Calculated results with some random noise added

α-Al2O3, complex of Si at an Al site and a Zr atom occupying an Al site
functional: approximate HSE06
energy released by the reaction Si_Al(-1) + Zr_Al(-1) → Si_Al–Zr_Al(-2): 1.7 eV

monoclinic HfO2, Sn occupying one Hf site next to one Ti atom in place of a host Hf atom
functional: approximate HSE06
binding energy, neutral complex from neutral partners: 0.36 eV